Machine-learning estimates, not calculations

Within ML-HSE06, substitutional beryllium on the germanium sublattice paired with zinc at a germanium site in rutile GeO2 is found to have an energy released by the reaction Be_Ge(-1) + Zn_Ge(-1) → Be_Ge–Zn_Ge(-2) of 0.69 eV.